Neural-network predictions for materials that may not exist.

1. BaSe (Fm3̄m), F dopant on a Se site (F_Se): ML-HSE06 (remark: further charges may be stable) (0/1+) thermodynamic transition level above the valence band edge 2.79 eV
2. NaNbMo₃Se₆S₂ (P1), Cl dopant on a S site (Cl_S): ML-HSE06 (remark: further charges may be stable) (0/1+) thermodynamic transition level above the valence band edge 1.00 eV
3. BeSc₂CO₂ (P6₃mc), missing O atom (V_O): ML-HSE06 (remark: further charges may be stable) (0/1+) thermodynamic transition level above the valence band edge 1.00 eV
4. BeHfN2 (I-42d), Be vacancy: ML-HSE06 (remark: further charges may be stable) (0/1+) thermodynamic transition level above the valence band edge 0.91 eV
5. CaPt4P6 (R-3), interstitial P: ML-r2SCAN with HSE06 band edges (remark: further charges may be stable) (0/1+) thermodynamic transition level above the valence band edge 0.51 eV
6. Cu₂FeSiS₄ (I4̄2m), missing S atom (V_S): ML-DD-RSH-CAM (remark: further charges may be stable) (0/1+) thermodynamic transition level above the valence band edge 0.94 eV
7. CaF2 (Fm-3m), S on F's site: ML-HSE06 (remark: further charges may be stable) (0/1+) thermodynamic transition level above the valence band edge 3.78 eV
8. BaMg2Sb2 (P-3m1), Ba on Mg's site: ML-DD-RSH-CAM (remark: further charges may be stable) (0/1+) thermodynamic transition level above the valence band edge 0.01 eV
9. AlN (P6₃mc), Si dopant on an Al site (Si_Al): ML-DD-RSH-CAM (remark: further charges may be stable) (0/1+) thermodynamic transition level above the valence band edge 6.28 eV
10. Cu₂ZnSiTe₄ (I4̄2m), Ti dopant on a Zn site (Ti_Zn): ML-r2SCAN+rVV10 with HSE06 band edges (remark: further charges may be stable) (0/1+) thermodynamic transition level above the valence band edge 0.27 eV
11. AlNbO₄ (C2/m), Br dopant on an O site (Br_O): ML-HSE06 (remark: further charges may be stable) (0/1+) thermodynamic transition level above the valence band edge 4.08 eV
12. SiGeAs₂ (I4̄2d), S dopant on an As site (S_As): ML-HSE06 (remark: further charges may be stable) (0/1+) thermodynamic transition level above the valence band edge 0.79 eV
13. LaMgPO (P4/nmm), La on the Mg site (La_Mg): ML-HSE06 (remark: further charges may be stable) (0/1+) thermodynamic transition level above the valence band edge 2.03 eV
14. SrTiN₂ (P4/nmm), Ta dopant on a Ti site (Ta_Ti): ML-r2SCAN with HSE06 band edges (remark: further charges may be stable) (0/1+) thermodynamic transition level above the valence band edge 2.00 eV
15. Ca₃B₂N₄ (Pnnm), C dopant on a N site (C_N): ML-r2SCAN with HSE06 band edges (remark: further charges may be stable) (0/1+) thermodynamic transition level above the valence band edge 0.56 eV
16. MgGe₂P₂ (P4₂mc), missing P atom (V_P): ML-r2SCAN with HSE06 band edges (remark: further charges may be stable) (0/1+) thermodynamic transition level above the valence band edge 0.43 eV